Surrogate-model predictions

{"formula": "orthorhombic Ag3Sn(100)/cubic InP(110) interface", "xc": "estimated r²SCAN+rVV10", "remark": "this method failed a lab check: work of separation", "work of separation [J m⁻²]": 1.02}